ML-r2SCAN with HSE06 band edges gives a film of ScZn on SiGe(001) (remark: this method failed a lab check) an electron injection barrier of 0.29 eV.

ML-r2SCAN with HSE06 band edges gives a film of Zr₂Rh on GaAs(001) (remark: this method failed a lab check) an electron injection barrier of 0.47 eV.

ML-r2SCAN with HSE06 band edges predicts that LaGe on AlGaN2(000-1) (remark: this method failed a lab check) has an electron injection barrier of 2.16 eV.

ML-r2SCAN with HSE06 band edges gives a film of TiRu on InGaP₂(110) (remark: this method failed a lab check) an electron injection barrier of 0.74 eV.

ML-r2SCAN with HSE06 band edges gives a film of Rh₂Sn on CdSe(0001) (remark: this method failed a lab check) an electron injection barrier of -0.04 eV.

ML-r2SCAN with HSE06 band edges gives a film of VRh₃ on InAlAs₂(001) (remark: this method failed a lab check) an electron injection barrier of 0.67 eV.

ML-r2SCAN with HSE06 band edges predicts that a film of MoIr on 3C-SiC(110) (remark: this method failed a lab check) has an electron injection barrier of 0.69 eV.

ML-r2SCAN with HSE06 band edges gives YC2 on CdZnTe2(001) (remark: this method failed a lab check) an electron injection barrier of 0.23 eV.

ML-r2SCAN with HSE06 band edges gives a film of Y₅Ge₃ on 6H-SiC(0001) (remark: this method failed a lab check) an electron injection barrier of 0.83 eV.

ML-r2SCAN with HSE06 band edges predicts that a film of ZrCr₂ on Ge(110) (remark: this method failed a lab check) has an electron injection barrier of 0.51 eV.

ML-r2SCAN with HSE06 band edges gives a film of Pd₂B on CdS(10-10) (remark: this method failed a lab check) an electron injection barrier of 0.38 eV.

ML-r2SCAN with HSE06 band edges predicts that a film of VIr on diamond(001) (remark: this method failed a lab check) has an electron injection barrier of 4.07 eV.

ML-r2SCAN with HSE06 band edges predicts that a film of ZrW₂ on GaN(000-1) (remark: this method failed a lab check) has an electron injection barrier of 0.42 eV.

ML-r2SCAN with HSE06 band edges gives a film of Pd₃Pb on Si(110), with Se segregated at the interface (remark: this method failed a lab check) an electron injection barrier of 0.44 eV.

ML-r2SCAN with HSE06 band edges predicts that ErBi on Si(111), with segregated O (remark: this method failed a lab check; 4f levels left out) has an electron injection barrier of 0.41 eV.

ML-r2SCAN with HSE06 band edges predicts that a film of Pd₂Ga on AlGaAs₂(110) (remark: this method failed a lab check) has an electron injection barrier of 0.97 eV.